(001) CaZrSb surface (I4/mmm)
functional: ML-r2SCAN
work function Φ: 2.21 eV

Ru3Ge2 (P21/m)
functional: ML-r2SCAN
bulk modulus B: 223 GPa

Re3W/SiO2 stack
functional: ML-r2SCAN
remark: a learned potential made the glass
unrelaxed work of separation: 1.59 J m⁻²

Ge/In0.0625Al0.9375As0.9375Sb0.0625, (001) orientation, at the in-plane lattice constant of GaAs0.4375P0.5625
functional: ML-HSE06 with spin–orbit coupling
remark: this method failed a lab check
ΔEv (Ge relative to In0.0625Al0.9375As0.9375Sb0.0625): 1.02 eV

Ti8GeSi7 (Pm)
functional: ML-r2SCAN
plasma frequency: 2.28 eV

amorphous Ta70Bi30 oxide
functional: ML-r2SCAN with HSE06's shift
remark: a learned potential made the glass; this method failed a lab check
predicted Tauc gap: 4.26 eV

NdSe2 (P21/c)
functional: ML-r2SCAN+rVV10
remark: without LO-TO splitting
ω_max(Γ): 209 cm^-1

In0.4375Ga0.5625Sb/AlSb, (001) orientation, at the in-plane lattice constant of Al0.8125Ga0.1875Sb
functional: ML-HSE06 with spin–orbit coupling
remark: this method failed a lab check
ΔEc (AlSb relative to In0.4375Ga0.5625Sb): 0.64 eV